# ML estimates for real and hypothetical materials (not first-principles results)

Compound  Space group  Method  Clamped-ion polarisability [Å³ per formula unit]
MgRbF3  Pm-3m  ML-hybrid DFT (HSE06)  4.23
MoScYO6  P-31c  ML-DFT (r2SCAN)  15.5
HfTiF6  R-3  ML-hybrid DFT (HSE06)  9.6
BaRb2Br4  Pnma  ML-hybrid DFT (HSE06)  23.4
WAg2O3  P21/c  ML-DFT (r2SCAN)  14.1
PaKSe2S  C2/c  ML-r²SCAN+rVV10 and HSE06  22.9
Pu6NiO13  R-3  ML-hybrid DFT (HSE06)  37.0
HfY2MnO6  R3  ML-hybrid DFT (HSE06)  15.6